Estimated by a model fitted to DFT

P6/mmm ZrB2(10-11) on R-3m RbSmSe2(10-14) | ML-r²SCAN+rVV10 (remark: this method failed a lab check: work of separation) | work of separation (WoS): 1.19 J/m^2
Co(0001) on BN(110) (zinc blende type) | ML-r²SCAN+rVV10 (remark: this method failed its lab check) | interfacial cleavage energy: 2.11 J/m^2
YTaO$_4$(010) [P2/c] on top of B$_6$P(10$\bar{1}$1) [R$\bar{3}$m] | ML-r²SCAN+rVV10 | work of separation (WoS): 2.02 J/m^2
Rh$_2$P(111) [Fm$\bar{3}$m] on top of AlP(110) [F$\bar{4}$3m] | ML-r²SCAN+rVV10 (remark: this method failed a lab check: work of separation) | work of separation (WoS): 1.63 J/m^2